Machine-learning estimates, not calculations

zinc-blende Si$_{0.5}$Ge$_{0.5}$, Cr$_{Si}$-N$_{Si}$ complex, an ordered alloy
functional: surrogate HSE06
remark: shallow levels aren't counted
transition level above valence band (-1/-2): 1.08 eV

cubic Y2O3 (Ia-3), Zn on Y's site next to Zr on Y's site
functional: ML-predicted HSE06
binding energy (positive if they attract) (Zn_Y(+1) + Zr_Y(+1) → Zn_Y–Zr_Y(+2)): 0.1 eV

alpha-alumina, V$_{O}$-C$_{i}$ complex
functional: ML-predicted HSE06
binding energy (positive if they attract) (v_O(+1) + C_i(+1) → v_O–C_i(+2)): 2.1 eV

IGZO (No. 10), P$_{In}$-O$_{i}$ complex, an ordered alloy
functional: surrogate HSE06
binding energy (positive if they attract) (Fermi level at the conduction band's bottom): 2.04 eV